Output of a DFT surrogate for known or invented materials.

When Rb4ScCrCu2Ag2S8 (P2_1/c) is calculated with ML-hybrid DFT (HSE06), the estimated bandgap energy is 1.03 eV. We ran ML-DFT (r2SCAN) on the Ti-Nb-Rh compound TiNbRh2 (P4/mmm) and found that its formation energy is -0.66 eV atom⁻¹. When MoCd7As16 (I222) is calculated with ML-DFT (r2SCAN), the ε(0) is 17.6. We ran ML-r²SCAN+rVV10 on the Be–Hg antisite pair in magnesium beryllium mercury sulfide Mg3Be4HgS8 (I4/m) (charge: 0) and found that its defect formation energy E_form of a closely spaced antisite pair is 0.20 eV. When the Va_Sr defect in strontium cadmium tantalum oxide Sr3CdTa2O9 (P-3m1) (in the growth that favours it most) is calculated with ML-r²SCAN with HSE06 band edges (remark: further charges may be stable), the E_form (E_F at midgap) is -0.13 eV. We ran ML-DFT (r2SCAN) on Ba3PO2N2H (C2/c) (temperature: 300) and found that its directionally averaged lattice thermal conductivity κ_l at 300 K for a monoisotopic composition (Peierls–Boltzmann equation, r2SCAN) is 1.55 W/m·K. When the (11-1) surface plane of sodium zirconium sulfide Na2ZrS3 (C2/m) is calculated with ML-DFT (r2SCAN), the specific surface energy is 0.47 J/m^2. When the C_N defect in gallium nitride GaN (P6_3mc) is calculated with ML-PBE0 (remark: further charges may be stable), the donor level (+1/0) above E_v is 0.31 eV. When amorphous silicon boron barium oxide (B/(Si+B+Ba) = 0.31, Ba/(Si+B+Ba) = 0.29) is calculated with ML-r²SCAN with HSE06's shift (remark: a learned potential made the glass; this method failed a lab check), the estimated Tauc gap is 6.41 eV. We ran ML-DFT (r2SCAN) on Li4GeSiO6 (Pmn2_1) and found that its shear modulus of elasticity is 48.3 GPa. When the Mn_Al defect in Al4SbAs3 (P-43m) is calculated with ML-hybrid DFT (HSE06) (remark: further charges may be stable), the acceptor level (0/−1) above E_v is 0.44 eV. When amorphous silicon germanium zinc tungsten oxide (Ge/(Si+Ge+Zn+W) = 0.3, Zn/(Si+Ge+Zn+W) = 0.21, W/(Si+Ge+Zn+W) = 0.14) is calculated with ML-r²SCAN with HSE06's shift (remark: a learned potential made the glass; this method failed a lab check), the estimated Tauc gap is 4.73 eV. When the dysprosium tantalum oxide DyTaO4 (C2/c) is calculated with ML-DFT (r2SCAN), the effective mass of electrons is 1.56 m0. We ran ML-DFT (r2SCAN) on HoPd2Ge2 (I4/mmm) and found that its plasma energy is 5.46 eV. We ran an ML model of the study of a defect (r²SCAN+rVV10, against HSE06's band edges) on interstitial H in BaScBS4 (P21/m) (remark: further charges may be stable) and found that its E_form (mid-gap Fermi level, growth conditions favoring the defect) is 1.39 eV. We ran ML-r²SCAN+rVV10 on the (110) surface plane of In-Bi compound InBi3 (Pm-3m) and found that its specific surface energy is 0.45 J/m^2.